However they are worded, all statements below give machine-learned estimates of the named method's results, not calculations or measurements. Some random noise has been added.

Question: For Re on Zn's site next to interstitial Pt in zinc-blende ZnS (F-43m), what is the E$_{bind}$ (positive = bound) for neutral defects in estimated HSE? Answer: 1.9 eV.
If estimated r²SCAN is used for the Ni interstitial at the junction of Cd and Ge (001) (remark: an idealized interface), the resulting interface segregation energy (referenced to the dopant inside the semiconductor, negative if the best interface site attracts it) is -1.0 eV.
In this work, the interstitial trapping energy for the Hf interstitial attached to a vacancy decorated with one Be on adjacent substitutional sites in diamond-cubic Ge (Fd-3m) (remark: all defects neutral) at the estimated HSE level is 3.5 eV.
The short answer is that the estimated HSE E_b for neutral pair from neutral constituents (energy cost of separating the pair) for the Bi_{W}-Ge_{W} associate in 2H-WSe2 is 0.45 eV.
Estimated HSE predicts the cluster binding energy (isolated neutral vacancy and dopants minus the neutral cluster) for the vacancy-dopant cluster AsSbV in diamond cubic silicon (Fd-3m, #227) to be 3.5 eV.
For the relaxed work of separation of the W (110)/molybdenum disilicide-structured MoSi2 (101) interface with a sheet density of 4.9e14 Cl atoms per cm² (remark: this method has passed no lab check, and failed one on pairs that react), estimated r2SCAN+rVV10 yields 1.6 J/m².
Estimated HSE binding energy Eb (> 0 is attractive) for neutral pair from neutral constituents for the (H_Ge + Cᵢ) complex in Ge (germanium): 3.3 eV.
The table lists the estimated HSE pair binding energy (> 0 is attractive) for neutral pair from neutral constituents for the (W_i + W_i) complex in Ge as 2.21 eV.
Question: For Zr on Si's site next to interstitial Pt in beta-Si3N4 (P63/m), what is the E$_{bind}$ (neutral defects, isolated defects minus complex) in estimated HSE? Answer: 1.5 eV.
The value we adopt for the estimated r²SCAN interfacial segregation energy (energy at the preferred interface site, taking the semiconductor interior as zero) of an interface between La3Sn7 (relaxed from COD 1563210) and Ge (001) containing Bi occupying one Ge site (remark: an idealized interface) is -1.5 eV.
At the estimated r²SCAN level, the work of separation (relaxed, with the impurity staying on whichever surface gives the lower energy) for Pb (111)/Ti-terminated Mn5Si3-structured Ti5Si3 (10-11) with 7.4 N atoms per square nanometre between film and substrate (remark: not checked against measurements) is 0.8 J/m².
According to estimated r²SCAN, the interface segregation energy (referenced to the dopant inside the semiconductor, negative if the best interface site attracts it) for Mo at an interstitial site at the boundary between Si (110) and a film of IrO2 (remark: an idealized interface) equals -1.00 eV.
Evaluating the work of separation (relaxed separated slabs minus the joined interface, per unit area, with the impurity on its preferred side) for the interface between W (110) and Mn5Si3-structured Ti5Si3 (10-10) containing O at 9.9 atoms per nm² (remark: this method has passed no lab check, and failed one on pairs that react) with estimated r2SCAN+rVV10 gives about 1.9 J/m².
The estimated HSE value of the binding energy of the complex (neutral defects, positive if bound) for Sc<sub>Ga</sub>-W<sub>i</sub> in CuAu-I ordered InGaAs<sub>2</sub> (modeled as an ordered alloy) is 0.69 eV.
The estimated HSE prediction for the binding energy (positive if they attract) (between neutral defects) of the Cl-S pair (Cl_i–S_As) in zinc-blende gallium(III) arsenide is 1.24 eV.
The binding energy (positive if they attract) (between neutral defects) that estimated HSE assigns to Ni on Ge's site next to interstitial Pd in zinc-blende SiGe (F-43m, an ordered alloy) is 1.5 eV.
